Estimates, from a fitted model

compound | ML-estimated band-gap energy [eV]
TlRh5Se8, 0.36
YbV2BiS8, 0.68
La2InCu0.92Ag0.08Se5, 1.49
Ba2.8La1.2Se3, 1.59
K0.08Li1.92B3PO8, 8.02
Ba0.85Sr0.15Fe2O4, 2.66
Cu1.87Li0.13SnS3 (Cc, monoclinic), 1.01
Bi2Se1.06Te1.94, 0.25
LiIn(BrO3)4, 4.89
SnS1.8Se0.2, 1.94
CeZn0.9Cd2.1P3, 0.75
SiO0.2C0.8, 3.00
Sr2EuCl7, 3.51
EuTiAg2Se4, 1.35
F-43m In0.5Al0.5As, 1.55
Fe0.32Ti1.7Yb0.3S4, 0.35